According to ML-HSE, a C(As) center in ordered In0.125Ga0.875As (space group #216) (remark: further charges may be stable) has a (0/−) defect level below the bottom of the conduction band of 1.03 eV.

According to ML-HSE, substitutional vanadium on the yttrium site in YZn3N3 (space group #194) (remark: further charges may be stable) has a (0/−) defect level below the bottom of the conduction band of 0.30 eV.

At the ML-r²SCAN with HSE06 band edges level, an Al(Si) center in dimagnesium silicide (space group #225) (remark: further charges may be stable) shows a (0/−) defect level below the bottom of the conduction band of 0.46 eV.

According to ML-r²SCAN+rVV10 with HSE06 band edges, a P(Se) center in gallium monoselenide (space group #187) (remark: further charges may be stable) has a (0/−) defect level below the bottom of the conduction band of 1.73 eV.

At the ML-r²SCAN with HSE06 band edges level, a Ni(In) center in AgBi2InS5 (space group #36) (remark: further charges may be stable) shows a (0/−) defect level below the bottom of the conduction band of 1.68 eV.

According to ML-HSE, Ag vacancy in Ag2BeGeS4 (space group I-4) (remark: further charges may be stable) has a (0/−) defect level below the bottom of the conduction band of 2.55 eV.

At the ML-HSE level, an As(S) center in boron monosulfide (space group #166) (remark: further charges may be stable) shows a (0/−) defect level below the bottom of the conduction band of 2.16 eV.

According to ML-DD-RSH-CAM, a Va(O) center in KSr4(BO3)3 (space group #40) (remark: further charges may be stable) has a (0/−) defect level below the bottom of the conduction band of 0.99 eV.